# Surrogate-model predictions for possibly hypothetical materials

At the ML-r2SCAN level, the (201) facet of tetragonal Sc2Pd2Sn (P4/mbm) shows a DFT-r2SCAN adsorption energy of atomic hydrogen of -0.59 eV. At the ML-RPBE level, the (10-11) facet of trigonal MgB2C6 (P-31m) shows an E_ads(S) from RPBE of -0.89 eV. At the ML-RPBE level, the (001) surface of Sr2Sc2Bi2S (I4/mmm) shows an E_ads(H) from RPBE of 0.03 eV. According to an ML model of the study of adsorption in HSE06 (starting from r2SCAN's structures), the (10-12) facet of hexagonal Ru2Co3Te (P63/mmc) has an oxygen adsorption energy calculated with the HSE06 hybrid functional of 0.27 eV. At the ML-RPBE level, the (111) facet of orthorhombic Cu3Pd13 (Amm2) shows an E_ads(O) from RPBE of 1.18 eV. At the ML-RPBE level, the (1-11) surface of CsTmZrSe4 (P-1) shows an E_ads(H) from RPBE of 1.09 eV. At the ML-r2SCAN level, the (0001) surface of FeCo5Ga4 (R-3m) shows a DFT-r2SCAN adsorption energy of atomic fluorine of -0.73 eV. At the ML-RPBE level, the (100) facet of tetragonal In2SnSb2Te3Rh (P4mm) shows an E_ads(N) from RPBE of 1.37 eV.